# Learned estimates of DFT results

Calculations on monoclinic YScS3 in C2/m with ML-r2SCAN+rVV10 yield an effective mass of a hole (m*h) of 0.74 m₀. Calculations on triclinic Be6VAgHg4O13 in P-1 with ML-r2SCAN+rVV10 yield an effective mass of a hole (m*h) of 4.6 m₀. Calculations on monoclinic Na2CaZrSe4 in P2/m with ML-r2SCAN+rVV10 yield an effective mass of a hole (m*h) of 0.72 m₀. Calculations on tetragonal Ca3UV9O21 in P4/n with ML-r2SCAN yield an effective mass of a hole (m*h) of 12.3 m₀. Calculations on K4Lu4Co2O9 in P-1 with ML-r2SCAN yield an effective mass of a hole (m*h) of 10.6 m₀. Calculations on triclinic C10H7N3O in P-1 with ML-r2SCAN+rVV10 yield an effective mass of a hole (m*h) of 6.1 m₀. With ML-r2SCAN, we obtain for triclinic HoAlMo2H2O10 in P-1 an effective mass of a hole (m*h) of 7.6 m₀. Calculations on monoclinic Cs2Na2TeW2Se10 in P21 with ML-r2SCAN+rVV10 yield an effective mass of a hole (m*h) of 3.21 m₀. Calculations on Gd12MoO20 in I23 with ML-r2SCAN yield an effective mass of a hole (m*h) of 10.6 m₀. With ML-r2SCAN+rVV10, we obtain for monoclinic C15H14N3 in Pc an effective mass of a hole (m*h) of 7.3 m₀. With ML-r2SCAN+rVV10, we obtain for orthorhombic Fr3KReAg2P in Pmma an effective mass of a hole (m*h) of 1.39 m₀. Calculations on orthorhombic BaZn(SeO3)2 in Pnma with ML-r2SCAN+U yield an effective mass of a hole (m*h) of 3.9 m₀. Calculations on Si12H6Cl2OF2 in Ccc2 with ML-r2SCAN+rVV10 yield an effective mass of a hole (m*h) of 1.11 m₀. Calculations on triclinic C12H14O16Zn3 in P-1 with ML-r2SCAN+rVV10 yield an effective mass of a hole (m*h) of 12.3 m₀. Calculations on trigonal HfMgScCrTe6 in P-31m with ML-r2SCAN yield an effective mass of a hole (m*h) of 0.41 m₀. With ML-r2SCAN, we obtain for Sr2Te3O8 in C2/c an effective mass of a hole (m*h) of 7.2 m₀. With ML-r2SCAN, we obtain for monoclinic ZnCdInAgS4 in P21/c an effective mass of a hole (m*h) of 1.17 m₀. With ML-r2SCAN, we obtain for orthorhombic NbO(PO4) in Pna21 an effective mass of a hole (m*h) of 3.9 m₀. Calculations on monoclinic Sr2La2BaMnO8 in C2/m with ML-r2SCAN+U yield an effective mass of a hole (m*h) of 3.5 m₀. Calculations on C16H13N3S in P-1 with ML-r2SCAN+rVV10 yield an effective mass of a hole (m*h) of 8.1 m₀. Calculations on monoclinic C6H4Ag2N4 in P21/c with ML-r2SCAN+rVV10 yield an effective mass of a hole (m*h) of 2.74 m₀. Calculations on monoclinic K3(Se2O7)(HSeO4) in P21/c with ML-r2SCAN yield an effective mass of a hole (m*h) of 33 m₀. Calculations on Sb2P9 in R3c with ML-r2SCAN+rVV10 yield an effective mass of a hole (m*h) of 1.06 m₀. With ML-r2SCAN, we obtain for monoclinic Sr2Sb2O2S3 in C2/m an effective mass of a hole (m*h) of 0.40 m₀.